Estimates, from a fitted model

Columns: ML-estimated Poisson's ratio ν; ML-estimated formation energy [eV/at.]; ML-estimated atomic volume [Å³]
cesium potassium iodide Cs$_{0.08}$K$_{0.92}$I (Fm-3m) | 0.29, -1.70, 45
hafnium titanium nitride HfTi$_2$N | 0.25, -1.10, 14.8
ordered Si$_{0.25}$Ge$_{0.75}$Te | 0.27, -0.20, 27
GaIr$_7$ intermetallic (Fm-3m) | 0.27, -0.12, 14.1
Cd5V4 | 0.30, 0.09, 17.6
CuMoH$_2$O$_5$ | 0.30, -1.42, 11.3
magnesium chromium selenide MgCrSe$_4$ | 0.27, -0.75, 22
Ti$_2$AlC$_{0.61}$N$_{0.39}$ | 0.18, -0.93, 13.5
iron palladium silicide Fe$_2$PdSi | 0.34, -0.31, 12.5
CaAlNi$_4$ intermetallic | 0.29, -0.37, 14.1
SrHf$_4$HN$_4$ | 0.23, -1.58, 12.9
lithium tungsten oxide Li$_2$WO$_3$ | 0.24, -2.25, 8.9
P4ReS3Si4Te | 0.24, -0.46, 21
Zr$_{0.5}$Sc$_{0.5}$ intermetallic | 0.30, -0.12, 24
GdRhAl$_2$ intermetallic (Cmcm) | 0.29, -0.85, 18.5
Y2.67Nd0.33NbS7 | 0.27, -1.95, 21
Ti$_2$BS | 0.20, -1.25, 13.1
AgInCdSe3 (F-43m) | 0.38, -0.54, 28
Tm3Ni7B2 | 0.29, -0.56, 13.0
Ag$_2$Se$_{0.85}$S$_{0.15}$ | 0.41, -0.12, 20
Sr(HO)$_2$ | 0.24, -2.01, 12.0
PdAu$_{0.94}$Ni$_{0.06}$ intermetallic | 0.39, -0.09, 15.6
Sb2VGa | 0.26, -0.21, 22
potassium sodium silver selenide K$_{0.95}$Na$_{0.05}$Ag$_3$Se$_2$ (C2/m) | 0.34, -0.49, 24
MoRuNi | 0.31, -0.07, 13.3
Ba$_3$Pb$_2$ intermetallic | 0.25, -0.65, 43
La0.86Ca0.14CrO3 | 0.27, -3.16, 11.7
Ho2Zr2O7 | 0.27, -3.84, 13.1
Sc2FeIn | 0.27, -0.41, 19.2
Ti$_3$Si$_{0.2}$Ge$_{0.8}$C$_2$ (P6$_3$/mmc) | 0.20, -0.91, 12.2
PrH6C5O7 (P-1) | 0.31, -1.13, 10.2